Estimates, from a fitted model

Each compound, then its ML-estimated band gap [electronvolts]
Al₄Si₃O₄: 1.5
O₀.₀₅C₀.₉₅: 1.9
C10H10Fe0.8Cr0.2: 3.0
Ag₀.₁K₀.₉AsSe₂: 1.8
Lu₀.₃Yb₀.₇VO₄: 3.7
Cs2ZrCl4Br2: 4.0
Zn₃MnBa₃As₄O₁₇: 3.2
Zn₀.₀₅Mn₀.₉₅GeSb₂: 0.56
SmKSe₂: 3.0
Cd2SnSe4: 1.5
SbB4O6(OH)3: 4.4
GaP3O9 (C2/c): 7.3
Cs₁.₉₂Li₀.₀₈TeI₂Br₄: 1.8
LaRbS₃: 2.7
Mn0.53Zn0.47SiN2: 3.8
CsSnCl₀.₆I₂.₄: 1.5